Machine-learning estimates for materials that may not exist (not calculations):

Calculations on Sr3Ga2Nb12 (space group P-6m2) with ML-r2SCAN+rVV10 yield an estimated E_g of 0.0 eV.
With ML-r²SCAN, we obtain for Ag2Al13 (space group P-1, no. 2) an estimated E_g of 0.0 eV.
Calculations on Na6Cu2GaO3F7 (space group P3m1, no. 156) with ML-r2SCAN+U yield an estimated E_g of 1.4 eV.
With ML-r2SCAN+rVV10, we obtain for Ba2SiTe4 (space group P21/m) an estimated E_g of 1.4 eV.